Surrogate-model predictions

formula, space group, system, method, result
AlAs, -, "He_i, q = 0, zinc-blende", ML-predicted r2SCAN, activation energy for migration 0.82 eV
SnO, P4/nmm, "W_i(+2), tetragonal", estimated r2SCAN, migration barrier 1.2 eV
TiO2, P42/mnm, "Br migration by the interstitial mechanism, rutile, charge +3", ML-estimated r2SCAN, migration barrier 1.26 eV
NiSi, Pnma, "vacancy-assisted In on Ni sites (with V_Ni), orthorhombic", ML-predicted r2SCAN, migration barrier 2.61 eV
In2O3, -, "vacancy-mediated W_In (V_In partner) in the 0 charge state, bixbyite", ML-predicted r2SCAN, migration barrier 3.23 eV
rhombohedral LaAlO3, -, "Se_i, q = +6", surrogate HSE06, migration barrier 3.32 eV
SiC, P63mc, "vacancy-assisted Re on Si sites (with V_Si) [-1], 4H", ML-HSE06, migration enthalpy 4.56 eV
GeO2, -, "Br interstitial in the +1 charge state, rutile", surrogate r2SCAN, migration barrier 0.66 eV
Al2O3, C2/m, "migration of interstitial Mn, θ-phase, charge +3", surrogate r2SCAN, energy barrier for diffusion (excluding formation) 1 eV
MgO, Fm-3m, "C_Mg-V_Mg pair carrying total charge -2, rock-salt", surrogate r2SCAN, rate-limiting migration barrier 2.54 eV
beryllium oxide (BeO), P6₃mc, "interstitial vanadium diffusion, wurtzite, charge state +2", ML-predicted DFT-r2SCAN, migration barrier 1.94 eV
BAs, -, "Bi_int, q = +1, zinc-blende", estimated HSE06, diffusion barrier 2.01 eV
ZnTe, -, "Si_i in charge state -2, zinc-blende", ML-estimated r2SCAN, migration enthalpy 0.73 eV
TiSi2, Fddd, "Li_Si + V_Si complex, C54", ML-predicted r2SCAN, activation energy for migration 1.22 eV
LiTaO3, R3c, "+1 state of Ru_i, rhombohedral", surrogate r2SCAN, migration barrier 2 eV
β-trisilicon tetranitride, -, "interstitial vanadium diffusion, neutral charge state", surrogate r2SCAN meta-GGA, migration barrier 0.68 eV
zinc-blende ZnSe, -, Ba_Zn + V_Zn complex with charge -2, ML-r2SCAN, migration energy 1.89 eV
ZnO, P63mc, "interstitial silver diffusion, wurtzite, charge +2", ML-r2SCAN, migration barrier 0.55 eV
CaF2, Fm-3m, "Lu in interstitial configuration in the +1 charge state, fluorite-type", ML-estimated HSE06, long-range migration barrier 1.71 eV
GaP, F-43m, "diffusing Br interstitials with charge -1, zinc-blende", ML-r2SCAN, diffusion barrier 0.89 eV
ZrO2, P42/nmc, "Cu migration by the interstitial mechanism, tetragonal, charge 0", surrogate HSE06, migration enthalpy 1.42 eV
GaSb, -, "Ga-site Cd with an adjacent Ga vacancy carrying total charge 0, zinc-blende", ML-HSE06, diffusion barrier 1.73 eV
Si, Fd-3m, "migration of interstitial boron, diamond-cubic, charge 0", estimated r2SCAN, migration barrier 0.76 eV
YOF, R-3m, "interstitial C diffusion, rhombohedral, charge 0", ML-predicted r2SCAN, migration barrier 1.82 eV
Ag, Fm-3m, "Fe_Ag with a neighbouring V_Ag, fcc", surrogate r2SCAN, energy barrier for diffusion (excluding formation) 0.56 eV
HfO2, P21/c, "0 state of the Si interstitial, monoclinic", ML-predicted HSE06, rate-limiting migration barrier 2.26 eV
HfZrO4, Pc, "Bi_i carrying total charge +1, ordered ferroelectric", ML-predicted r2SCAN, hopping barrier for long-range diffusion 1.37 eV
InGaAs2, P-4m2, "migration of interstitial Hf, ordered zinc-blende, charge +1", ML-HSE06, migration barrier 1.34 eV
Ge, -, "Si_Ge–V_Ge pair in charge state -2, diamond-cubic", ML-estimated r2SCAN, migration barrier 1.28 eV
ZrSiO4, I41/amd, "N_O with a neighbouring V_O with charge 0, zircon-type", estimated r2SCAN, diffusion barrier 3.12 eV
orthorhombic YF3, -, Ni(i) carrying total charge +1, surrogate HSE06, migration barrier 1.24 eV
CdTe, -, "Ti interstitial in the +4 charge state, zinc-blende", ML-estimated HSE06, migration barrier 1.39 eV